Estimated by a model fitted to DFT

compound, functional, remark, work of separation W_sep [J m⁻²]
hexagonal Si3N4(10-10) grown on trigonal CaMg2As2(0001), ML-predicted r2SCAN+rVV10, -, 2.1
I4/mcm Hf2Si(001) on Pm-3m ZrRu(100), ML-predicted r2SCAN+rVV10, -, 5.8
tetragonal Zr2Si(101) grown on cubic LaZn(110), ML-predicted r2SCAN+rVV10, -, 2.4
P63/mmc Nb2GaC(0001) on P63/mcm Nb5N6(0001), ML-predicted r2SCAN+rVV10, -, 2.6
cubic VH2(110) grown on tetragonal Cu2HgSiTe4(110), ML-predicted r2SCAN+rVV10, this method failed a lab check: work of separation, 0.9
R-3 Y6WO12(11-20) on R-3m AgScO2(0001), ML-predicted r2SCAN+rVV10, -, 1.7
R-3m Sb2Te3(0001) on P-3m1 Ge2Sb2Te5(0001), ML-predicted r2SCAN+rVV10, -, 0.3
Fm-3m ZrB12(110) on F-43m CdSe(110), ML-predicted r2SCAN+rVV10, this method failed a lab check: work of separation, 1.4